Estimated by a model fitted to DFT

estimated HSE06 predicts that Li on Si's site next to N on O's site in alpha-quartz SiO2 (space group P3221) (remark: shallow levels aren't counted) has a (3−/4−) thermodynamic transition level above the valence band edge of 6.09 eV. estimated HSE06 gives a defect pair of a Ge substitutional on Ga and interstitial Cl (Ge_Ga–Clᵢ) in beta-Ga₂O₃ a binding energy E_b for neutral defects (energy released on pairing) of 1.09 eV. estimated HSE06 gives migration of the Br interstitial in BAs (space group F4̄3m, no. 216) (zinc-blende, 3+ charge state) a migration barrier of 2.56 eV. ML-predicted HSE06 predicts that a defect pair of a P substitutional on O and a Ti substitutional on Hf (P_O–Ti_Hf) in ordered Hf₀.₅Zr₀.₅O₂ (space group Pc, no. 7) (an ordered alloy) (remark: shallow levels aren't counted) has a (5+/3+) thermodynamic transition level above the valence band edge of 2.07 eV. ML-estimated HSE06 predicts that Sc on Ga's site next to Zr on Ga's site in wurtzite GaN (space group P63mc) has a binding energy E_b for E_F = E_v + E_g/2 (energy released on pairing) of 0.09 eV. ML-estimated HSE06 predicts that Ag on La's site next to C on O's site in hexagonal La2O3 (space group P-3m1) has a binding energy E_b for neutral defects (energy released on pairing) of 5.49 eV. ML-HSE06 gives a defect pair of an Al substitutional on Ge and a W substitutional on Ge (Al_Ge–W_Ge) in α-quartz GeO₂ (space group P3₁21, no. 152) a binding energy E_b for n-type limit, E_F = E_c (energy released on pairing) of 0.13 eV. ML-estimated HSE06 gives a defect pair of a Nb substitutional on Ga and a Zn substitutional on Ga (Nb_Ga–Zn_Ga) in CuAu-type In₀.₅Ga₀.₅As (an ordered alloy) a binding energy E_b for Nb_Ga⁰ + Zn_Ga⁻ -> (Nb_Ga–Zn_Ga)⁻ (energy released on pairing) of 0.08 eV. surrogate HSE06 predicts that S on O's site next to interstitial N in MgO (space group Fm-3m) has a binding energy E_b for S_O⁰ + Nᵢ⁰ -> (S_O–Nᵢ)⁰ (energy released on pairing) of 0.03 eV. ML-HSE06 predicts that fluorine at the oxygen position adjacent to iron at the cerium position in ceria (CeO₂) (space group Fm3̄m) (remark: shallow levels aren't counted) has a (+/0) thermodynamic transition level above the valence band edge of 1.51 eV. estimated r2SCAN predicts that migration of the Ni interstitial in CaF₂ (space group Fm3̄m, no. 225) (fluorite-type, 1+ charge state) has a migration barrier of 1.65 eV. ML-estimated HSE06 gives a defect pair of a C substitutional on Zn and a Li substitutional on Zn (C_Zn–Li_Zn) in B4 ZnO a binding energy E_b for C_Zn²⁺ + Li_Zn⁻ -> (C_Zn–Li_Zn)⁺ (energy released on pairing) of 1.33 eV. estimated r2SCAN gives C-vacancy-assisted migration of C-site Y in SiC (space group F4̄3m, no. 216) (3C, 2- charge state) a migration barrier of 4.61 eV. surrogate r2SCAN gives migration of the I interstitial in ZrO₂ (space group P2₁/c, no. 14) (monoclinic, 1+ charge state) a migration barrier of 1.87 eV. ML-estimated r2SCAN gives Si-vacancy-assisted migration of Si-site Nb in CoSi₂ (space group Fm3̄m, no. 225) (fluorite-type) a migration barrier of 2.15 eV. surrogate HSE06 gives a defect pair of substitutional S and interstitial vanadium in diamond-cubic Ge (space group Fd3̄m, no. 227) a binding energy E_b for n-type limit, E_F = E_c (energy released on pairing) of 1.42 eV. ML-HSE06 gives a defect pair of a F substitutional on S and a Na substitutional on Zn (F_S–Na_Zn) in sphalerite (ZnS) a binding energy E_b for p-type limit, E_F = E_v (energy released on pairing) of 1.37 eV. estimated r2SCAN predicts that Co migration by the interstitial mechanism in TiO2 (space group I41/amd) (anatase, charge +2) has a migration barrier of 0.78 eV. ML-estimated r2SCAN gives O migration by the interstitial mechanism in GaAs (space group F-43m) (zinc-blende, charge 0) a migration barrier of 1.94 eV. ML-estimated HSE06 gives interstitial Cr next to interstitial Fe in diamond cubic Si (space group Fd-3m) a binding energy E_b for neutral defects (energy released on pairing) of 0.56 eV. surrogate HSE06 gives Al on Ga's site next to Mo on Ga's site in zinc-blende GaSb (space group F-43m) (remark: shallow levels aren't counted) a (0/−) thermodynamic transition level above the valence band edge of 0.65 eV. estimated HSE06 gives a defect pair of a Fe substitutional on Sr and a Se substitutional on O (Fe_Sr–Se_O) in antiferrodistortive SrTiO₃ a binding energy E_b for neutral defects (energy released on pairing) of 0.6 eV. ML-estimated r2SCAN predicts that migration of the S interstitial in YF₃ (space group Pnma, no. 62) (orthorhombic, 2+ charge state) has a migration barrier of 1.16 eV. surrogate HSE06 gives a defect pair of a K substitutional on Al and interstitial Fe (K_Al–Feᵢ) in 2H-AlN (remark: shallow levels aren't counted) a (0/−) thermodynamic transition level above the valence band edge of 2.54 eV. ML-predicted HSE06 gives a defect pair of a B substitutional on Si and interstitial F (B_Si–Fᵢ) in zircon-type HfSiO₄ a binding energy E_b for B_Si⁻ + Fᵢ⁰ -> (B_Si–Fᵢ)⁻ (energy released on pairing) of 0.77 eV. estimated HSE06 gives a defect pair of a Zr substitutional on Hf and interstitial vanadium in o-HfO₂ (space group Pca2₁, no. 29) (remark: shallow levels aren't counted) a (+/0) thermodynamic transition level above the valence band edge of 4.18 eV. ML-HSE06 gives a defect pair of a Lu substitutional on Si and interstitial O (Lu_Si–Oᵢ) in beta-Si₃N₄ (space group P6₃/m, no. 176) a binding energy E_b for Lu_Si⁻ + Oᵢ⁻ -> (Lu_Si–Oᵢ)²⁻ (energy released on pairing) of 0.2 eV. surrogate HSE06 gives a defect pair of a Li substitutional on Mo and a vacancy on the Mo sublattice (Li_Mo–V_Mo) in molybdenite (MoS₂) (space group P6₃/mmc, no. 194) a binding energy E_b for Li_Mo²⁻ + V_Mo⁻ -> (Li_Mo–V_Mo)³⁻ (energy released on pairing) of 1.18 eV. ML-estimated r2SCAN predicts that migration of the Ru interstitial in ZnTe (space group F4̄3m, no. 216) (zinc-blende, 2+ charge state) has a migration barrier of 1.07 eV. surrogate HSE06 gives a defect pair of a F substitutional on O and interstitial Ni (F_O–Niᵢ) in sapphire (Al₂O₃) a binding energy E_b for neutral defects (energy released on pairing) of 1.45 eV. surrogate HSE06 gives a defect pair of a N substitutional on O and interstitial Ni (N_O–Niᵢ) in cubic Sc₂O₃ a binding energy E_b for N_O⁺ + Niᵢ²⁺ -> (N_O–Niᵢ)³⁺ (energy released on pairing) of 0.18 eV. ML-r2SCAN predicts that migration of the Mo interstitial in WSe₂ (space group P6₃/mmc, no. 194) (bulk 2H, 2+ charge state) has a migration barrier of 1.3 eV.